Machine-learning estimates, not calculations

A vacancy of In next to interstitial Cu in zinc-blende InP in F-43m was studied in ML-estimated HSE06, where its neutral binding energy equals 1.87 eV.

Within estimated HSE06, a single H interstitial paired with K on the Si sublattice at nearest-neighbour distance in sinoite (Si2N2O) is found to have a neutral-state association energy of 5.58 eV.

An As atom occupying an Al site next to N in place of one O atom in θ-Al2O3 in C2/m was studied in estimated HSE06, where its Fermi-level-dependent binding energy at the conduction band's bottom equals -0.86 eV.

Within ML-HSE06, Ti substituting for Ga and Si on the Ga sublattice side by side in 3C-GaP (remark: shallow levels aren't counted) is found to have a +2/+1 charge-state transition energy above the VBM of 0.62 eV.

The Au_Si-Ni_i complex in diamond cubic Si in Fd-3m was studied in ML-HSE06, where its association energy for Au_Si(+1) + Ni_i(0) → Au_Si–Ni_i(+1) equals 0.64 eV.

The C_Si-Fe_i pair in 4H-SiC in P63mc was studied in estimated HSE06 (remark: shallow levels aren't counted), where its energy of the +2/+1 transition above the valence band top equals 0.94 eV.

A complex of one N atom in an interstitial position and a single B atom replacing Ge at nearest-neighbour separation in SiGe, ordered as zinc blende (the real alloy is random) was studied in ML-predicted HSE06, where its binding energy (Fermi level at the valence band's top) equals 1.05 eV.

Within ML-HSE06, the 1NN complex of the C-on-N substitution with one Nb atom in place of a host Ga atom in wurtzite GaN (remark: shallow levels aren't counted) is found to have a ε(+1/0) − E_V of 2.8 eV.

In on Hf's site next to interstitial H in polar orthorhombic HfO2 was studied in ML-predicted HSE06 (remark: shallow levels aren't counted), where its transition level above valence band (+1/0) equals 0.43 eV.

La atom at an interstitial site carrying total charge +3 in Y3Al5O12 in Ia-3d (garnet) was studied in surrogate r2SCAN, where its migration barrier equals 1.69 eV.

Within estimated HSE06, the Te_O-Ti_In complex in bixbyite In2O3 is found to have a binding energy (positive if they attract) (between neutral defects) of 0.38 eV.

The first-neighbour pair formed by substitutional Ag on the Si site and H at an interstitial site in α-quartz SiO2 was studied in ML-HSE06, where its binding energy evaluated at the valence band's top equals 0.82 eV.